Compound & Space group & System & Theory & Remark & Result \\
\hline
Mo3Ta deposited on a-SiO2 & - & - & ML-r2SCAN & a learned potential made the glass; this method failed a lab check & metal gate effective work function 3.99 eV \\
Mn3GaAl & Pm-3m & Al migration by the vacancy mechanism, path: the easiest & ML-r²SCAN on a learned potential's paths & - & diffusion barrier 0.98 eV \\
Rb3Y(BO3)2 & Pnma & (011) surface & ML-r2SCAN & - & E_surf 0.59 J/m^2 \\
ZnGaN2 & R-3m & - & ML-r²SCAN, quasi-harmonic to first order & - & average linear CTE at 300 K (r2SCAN) 12.5 ppm/K \\
La0.5Y0.5LuO3/CaHfO3 heterojunction, strained to PbSnO3 (001) & - & - & an ML model of a dielectric-dependent hybrid+SOC & this method failed a lab check & Ev(first layer) - Ev(second layer) 0.90 eV \\
Y3Ga3Ge2 & Cmcm & (130) face & ML-r2SCAN & - & ΔE_COOH* (r2SCAN) -1.96 eV \\
Y4MgCa & C2/m & - & ML-r2SCAN & - & unscreened plasma frequency 2.02 eV \\
Ca12CoMn3Zr16O48 & P1 & - & ML-r2SCAN & - & E_form -3.39 eV/atom \\
potassium thioarsenite & P213 & neutral sulfur vacancy (V_{S}), sulfur-rich environment & ML-r2SCAN & - & ΔEf 2.28 eV \\
Rh (001)/TiC (001) & - & - & ML-r²SCAN+rVV10 & this method failed a lab check & reversible work per unit area to separate the interface into two free surfaces 3.97 J/m^2 \\
zinc germanium nitride & Pna21 & carbon incorporated on the nitrogen sublattice (C_{N}) & ML-HSE06 & further charges may be stable & (1+/0) thermodynamic transition level above the valence band edge 0.22 eV \\
palladium & P63/mmc & dilute Te solute & ML-r2SCAN & - & enthalpy of solution from the pure element -0.80 eV \\
a-Si0.73Sc0.27O1.865 & - & - & ML-r2SCAN & a learned potential made the glass & low-frequency dielectric constant 6.29 \\
Bi3Sc2C & P4132 & (110) face & ML-r2SCAN & - & H adsorption energy (r2SCAN) -0.52 eV \\
zinc metastannate & R3c & hydrogen at an interstitial site (H_{i}) & an ML model of the study of a defect (r²SCAN, against HSE06's band edges) & further charges may be stable & defect formation energy (DFE) with EF at the center of the band gap, under defect-favoring growth conditions -0.40 eV \\
calcium fluoride & Pbcn & calcium self-interstitial (Ca_{i}), growth conditions most conducive to defect formation & ML-r²SCAN with HSE06 band edges & further charges may be stable & formation energy (EF = Eg/2) -2.04 eV \\
BaLa2Sb2O & P4/mmm & - & ML-r²SCAN+rVV10 & - & bulk elastic modulus 55 GPa \\
Ti5GaCuSiC2 & Amm2 & (100) face & ML-r2SCAN & - & E_vac − EF 4.10 eV \\
MnFe5B2Sb & P-4m2 & - & ML-r2SCAN & - & unscreened plasma frequency 3.19 eV \\
a-As24Sb6Se47Te23 & - & - & ML-r²SCAN+D3 & a learned potential made the glass & E_form 0.01 eV/atom \\
ordered HfSe1.5S0.5 & R-3m & - & ML-r²SCAN+rVV10 & - & E_form -1.60 eV/atom \\
NaSr4N3 & R-3m & - & ML-HSE06 & - & predicted band gap 1.31 eV \\
C15H14N2OSe & R3m & - & ML-r²SCAN+rVV10 & - & E_form -0.03 eV/atom \\
NiB/α-Ga2O3 (0001) metal-semiconductor junction & - & - & ML-r²SCAN with HSE06 band edges & this method failed a lab check & Ec − EF at the interface 0.68 eV \\
Y2Ge & Cmcm & - & ML-r2SCAN & - & shear modulus G 38.9 GPa \\
Ba8HfZrTi6O24 & R3m & - & ML-r2SCAN & - & ε(0) 54.0 \\
Na3ZnNiF7 & I4/mmm & - & ML-r²SCAN+U and HSE06 & - & electronic contribution to the dielectric constant 2.04 \\
ordered Bi2Se1.8S1.2 & R-3m & (01-18) face, from the bulk band edges & ML-r²SCAN+rVV10 & - & ionization potential 5.11 eV \\
Tl2AlF5 & Pnma & (001) face, from the bulk band edges & ML-HSE06 & - & ionization potential 6.51 eV \\
La2ScAu2 & Pmc21 & - & ML-r2SCAN & - & unscreened plasma frequency 2.19 eV \\
lanthanum & P63/mmc & dilute Ir solute & ML-r2SCAN & - & enthalpy of solution from the pure element -0.82 eV \\
C14H8N6O4Pb & P21212 & - & ML-HSE06 & - & electronic contribution to the dielectric constant 3.17 \\